Machine-learning estimates, not calculations

{"formula": "ZrO2", "sg": "P21/c", "case": "migration of interstitial palladium, monoclinic, charge +4", "xc": "estimated r2SCAN", "long-range migration barrier [eV]": 3.15}
{"formula": "SiC", "sg": "F-43m", "case": "I migration by the vacancy mechanism, 3C, on C's site, paired with a vacancy of C, charge +1", "xc": "surrogate r2SCAN", "migration barrier [eV]": 5.95}
{"formula": "Al2O3", "sg": "R-3c", "case": "Cr atom at an interstitial site carrying total charge +1, corundum", "xc": "surrogate r2SCAN", "energy barrier for diffusion (excluding formation) [eV]": 3.22}
{"formula": "GaN", "sg": "P63mc", "case": "P migration by the vacancy mechanism, wurtzite, on Ga's site, paired with a vacancy of Ga, charge -1", "xc": "ML-estimated HSE06", "kinetic barrier to long-range diffusion [eV]": 3.55}
{"formula": "zinc-blende CdTe", "case": "Br_int in the -1 charge state", "xc": "ML-estimated HSE06", "hopping barrier for long-range diffusion [eV]": 0.87}
{"formula": "Cu2O", "sg": "Pn-3m", "case": "Al_int in the +1 charge state, cuprite", "xc": "surrogate r2SCAN", "rate-limiting migration barrier [eV]": 0.9}
{"formula": "zinc-blende ZnS", "case": "F_S with a neighbouring V_S, q = +3", "xc": "surrogate r2SCAN", "activation energy for migration [eV]": 1.72}
{"formula": "Y2O3", "case": "+1 state of diffusing F interstitials, bixbyite", "xc": "ML-estimated r2SCAN", "migration barrier [eV]": 1.94}
{"formula": "bixbyite Sc2O3", "case": "interstitial Nb [+3]", "xc": "ML-r2SCAN", "migration enthalpy [eV]": 2.25}
{"formula": "ZnSe", "sg": "F-43m", "case": "P migration by the vacancy mechanism, zinc-blende, on Se's site, paired with a vacancy of Se, charge -1", "xc": "ML-estimated HSE06", "energy barrier for diffusion (excluding formation) [eV]": 2.35}
{"formula": "La2O3", "sg": "P-3m1", "case": "migration of interstitial bromine, hexagonal, charge -1", "xc": "surrogate r2SCAN", "migration barrier [eV]": 0.98}
{"formula": "polar orthorhombic HfO2", "case": "interstitial Br atom in the +3 charge state", "xc": "surrogate r2SCAN", "migration enthalpy [eV]": 1.56}
{"formula": "ZnTe", "sg": "F-43m", "case": "interstitial Cu atom in charge state 0, zinc-blende", "xc": "ML-HSE06", "migration energy [eV]": 0.3}
{"formula": "AlN", "sg": "P63mc", "case": "Y migration by the interstitial mechanism, wurtzite, charge +1", "xc": "surrogate r2SCAN", "migration enthalpy [eV]": 1.64}
{"formula": "ZnO", "sg": "P63mc", "case": "H migration by the interstitial mechanism, wurtzite, charge -1", "xc": "ML-predicted r2SCAN", "migration barrier [eV]": 1.17}